Estimates, from a fitted model

ML-estimated band-gap energy [eV]
RbTi2BiO6 is 3.26
Cu0.92Mn0.08SO4 is 2.65
Na2Cd3Te4 (No. 15) is 1.96
RbZn2B3O7 is 4.70
YHS is 2.66
LaTlTe2 is 1.26
RbMgVS4 is 1.70
Ta2SiTe4 is 0.23
Ga1.96Sn0.04O3 is 4.95
K2HgSe2O6 is 3.76
Eu3Sc4SbTe8 is 0.69
Na2BeSnSe4 is 2.14
Bi3AsO7 is 3.04
Ru0.05Co0.95Br2 is 3.41
KDy2AgSe4 is 1.83
AlSeI is 3.46
Mg2Ge0.93Si0.07 is 0.70
Nb0.3V0.7AsO4 (No. 11) is 1.89
Ca2MgN2 is 2.44
Ag5(SbO4)Se (No. 129) is 1.48
Zn0.03Ga0.97N is 3.23
I0.92Br0.08 is 1.21
Cu4Nb2WO12 is 2.32
Pr0.9Ga0.1Y3S6 is 2.30